Formula	Symmetry	Case	Functional	Remark	Result
orthorhombic C12H12PdO12Y	C222_1, No. 20	-	ML-r2SCAN+rVV10	-	electron effective mass m* 9 m₀
trigonal MoTeSe	P-3m1, No. 164	temperature: 300	ML-r2SCAN+rVV10	-	κL (avg., isotopically pure, 300 K, r2SCAN-BTE) 25 W/(m K)
a-SiO2/a-HfO2 heterostructure with a ternary oxide interlayer of 75 cation% Ta and 25 cation% In	-	-	ML-r²SCAN	a learned potential made the glass; this method failed a lab check; the HfO2 is largely crystalline	threshold voltage shift -0.16 V
Fe4Ti3O12	C2/m	-	ML-r2SCAN+U	-	estimated Eg 2.2 eV
(10-11) hexagonal Fe3ZnSn2 surface	P6/mmm, No. 191	-	ML-GGA-PBEsol	-	work function 4.5 eV
melilite-type Ba2MgGe2O7	-	Sb at the O position (SbO)	ML-HSE	further charges may be stable	transition level ε(-1/0) measured from the VBM 3.6 eV
tetragonal Ni2RhSi6	I4/mmm, No. 139	-	ML-r²SCAN	-	bulk modulus 174 GPa
Zn4GaBi3W6O22	P21/c	-	ML-r²SCAN	-	high-frequency dielectric constant ε∞ 6.8